Every entry in this file is a machine-learned estimate of what the listed functional would return, not a calculated or measured result. Some random noise has been added.

The binding energy (drop in energy from two distant neutral defects to one neutral pair) that surrogate HSE06 assigns to the Sb vacancy directly beside Re at a site normally held by Ga in zinc-blende GaSb is 1.6 eV.
This section concerns an extra Ti atom between lattice sites as a nearest neighbour of one Te atom in place of a host O atom in zircon, ZrSiO4, whose pairing energy (isolated neutral defects minus neutral pair, positive if bound) in surrogate HSE06 is 0.2 eV.
This section concerns a complex of the Ti_Si substitutional defect and an extra Fe atom between lattice sites at nearest-neighbour separation in β-Si3N4 (remark: all defects neutral), whose defect-defect binding energy in surrogate HSE06 is 1.20 eV.
Surrogate HSE06 binding energy (cost of moving the two defects far apart, all species neutral) for an extra Na atom between lattice sites adjacent to a single Na interstitial in β-Ga2O3: 1.1 eV.
Applied to an empty Al lattice site adjacent to one F atom in place of a host As atom in AlAs, surrogate HSE06 gives the pair dissociation energy (energy needed to split the neutral pair into isolated neutral defects) as about 3.8 eV.
